Surrogate-model predictions

Formula, Functional, Remark, Work of separation W_sep [J m⁻²]
cubic Si(111) covered by β-TeO3(11-20), ML-predicted r2SCAN+rVV10, -, 4.51
Tl(0001)/orthorhombic perovskite-structured LaScO3(100) interface, ML-predicted r2SCAN+rVV10, this method failed a lab check: a work of adhesion's change between two substrates, 0.63
F-43m GaSb(110) on I4/mmm Ca4As2O(001), ML-predicted r2SCAN+rVV10, -, 0.52
P63/mcm Zr5Al3C(10-11) on R-3m RbHoSe2(10-14), ML-predicted r2SCAN+rVV10, this method failed a lab check: work of separation, 1.3
P213 ZrOS(100) on Fm-3m Ba2MgWO6(100), ML-predicted r2SCAN+rVV10, -, 2.31
P2/c YTaO4(11-1) on Cmc21 Ag2GeS3(100), ML-predicted r2SCAN+rVV10, -, 0.35
bcc Mo(100) covered by TiSi2(001) [Cmcm], ML-predicted r2SCAN+rVV10, -, 4.45
bcc Cs(110) covered by orthorhombic CaTi2O4(021), ML-predicted r2SCAN+rVV10, -, 0.79
tetragonal Ti3Ge(101) covered by trigonal Ti2O(0001), ML-predicted r2SCAN+rVV10, -, 4.05
bcc Ta(111) covered by tetragonal CoSn2(110), ML-predicted r2SCAN+rVV10, -, 3.97
orthorhombic GeSe(100) covered by rhombohedral YOF(0001), ML-predicted r2SCAN+rVV10, -, 0.31
Pm-3m LuPd(100) on Fm-3m LiCl(100), ML-predicted r2SCAN+rVV10, this method failed a lab check: work of separation, 0.45